Approximate values: calculated results with some random noise added.

With the approximate HSE06 functional, the charge-state transition level (0/+) under the CBM for Mg on C's site next to interstitial H in C (Fd-3m) works out to 4.19 eV.
Property: charge-state transition level (-/0) under the CBM; system: As on B's site next to Si on B's site in cubic BAs (F-43m); approximate HSE06 value: -0.35 eV.
In approximate HSE06, the charge-state transition level (0/+) under the CBM associated with Li on Ga's site next to Mn on Ga's site in wurtzite GaN (P63mc) is about 2.55 eV.
The approximate HSE06 value of the charge-state transition level (0/+) under the CBM for the In_Si–v_Si center in Si (silicon) is about 0.94 eV.
The approximate HSE06 charge-state transition level (0/2+) under the CBM for the H_i–H_i center in hexagonal boron nitride (remark: H_i–H_i(+2) is lower with its parts further apart) is about 4.08 eV.
Checked the approximate HSE06 charge-state transition level (0/+) under the CBM for C on Ga's site next to a vacancy of Ga in wurtzite GaN (P63mc) and got about 2.00 eV.
Question: For the Ge_Al–Ge_Al center in corundum (alumina), what is the charge-state transition level (0/2+) under the CBM in approximate HSE06? Answer: 3.38 eV.
As for the v_Ga–F_i center in GaN (gallium nitride) (remark: v_Ga–F_i can rearrange into a lower defect), the charge-state transition level (2-/-) under the CBM with approximate HSE06 comes out at 1.2 eV.
As for Al on Si's site next to Ga on Si's site in diamond cubic Si (Fd-3m), the charge-state transition level (2-/-) under the CBM with approximate HSE06 comes out at 0.2 eV.
Checked the approximate HSE06 charge-state transition level (2+/4+) under the CBM for the v_O–v_O center in θ-alumina (C2/m, No. 12) (remark: v_O–v_O(+4) has rearranged away from the named sites; v_O–v_O(+4) may not be converged) and got 3.7 eV.
The table lists the approximate HSE06 charge-state transition level (2-/-) under the CBM for the Mg_Al–Mg_Al center in sapphire (alumina) as 6.9 eV.
The approximate HSE06 charge-state transition level (0/+) under the CBM for a vacancy of Se next to interstitial H in 2H-WSe2 (P63/mmc) is about 0.69 eV.
Next is the C_N–Mg_B center in c-boron nitride, where approximate HSE06 puts the charge-state transition level (2-/-) under the CBM at about 1.2 eV.
Applied to the Ga_Ge–v_Ge center in Ge (germanium), approximate HSE06 gives the charge-state transition level (2-/-) under the CBM as about 0.20 eV.
Going by approximate HSE06, the charge-state transition level (-/0) under the CBM for Ge on Si's site next to interstitial Cl in diamond cubic Si (Fd-3m) (remark: at or just beyond a band edge in HSE06) should be 0.14 eV.
For a system consisting of the C_O–Cu_i center in α-alumina (remark: C_O–Cu_i(+4) may not be converged; the host may rearrange around C_O–Cu_i(+3); a level of C_O–Cu_i may be missing), the approximate HSE06 charge-state transition level (3+/4+) under the CBM is about 6.14 eV.
Checked the approximate HSE06 charge-state transition level (-/0) under the CBM for C on Si's site next to C on Si's site in diamond cubic Si (Fd-3m) and got 0.8 eV.
